Learned estimates of DFT results for possibly hypothetical materials (not calculations)

With ML-r²SCAN+rVV10, we obtain for 1L HfSe2 in contact with NiSi2 (110) an unrelaxed W_sep of 0.36 J m-2.
With ML-r²SCAN+U, we obtain for a MgMnB2O6(10-11) slab (R-3) (from the bulk band edges) an IP of 8.15 eV.
With ML-r²SCAN and r²SCAN+rVV10, we obtain for Gd2OSe2 (Cmc21) a static εr of 16.6.
With ML-DFT (PBEsol), we obtain for Cu5Mn (Cmmm) a resistivity ρ at 300 K of 4.8 uOhm cm.
Calculations on the Ga0.375In0.625P/ZnTe0.3125Se0.6875 interface, (001) orientation, at the in-plane lattice constant of InP with ML-HSE06+SOC (remark: this method failed a lab check) yield a band offset VBM(In0.625Ga0.375P) − VBM(ZnSe0.6875Te0.3125) of 0.08 eV.
Calculations on MnNaGe2O6 (C2/c) with ML-HSE06 hybrid DFT yield an electronic part of the relative permittivity (εel) of 3.53.
Calculations on the Rb2CaH4 (001)/CaCO3 (21-34) interface with ML-r²SCAN+rVV10 (remark: this method failed a lab check) yield a work of separation of 0.46 J m-2.
With ML-r²SCAN+U and PBEsol+U, we obtain for Ga4CoB2O10 (P21/c) an electronic part of the relative permittivity (εel) of 3.93.